Approximate values from a learned model

ML-r²SCAN predicts that C1 Ga1 Ru1 Sc2 [P4/mmm] has an AU of 1.39.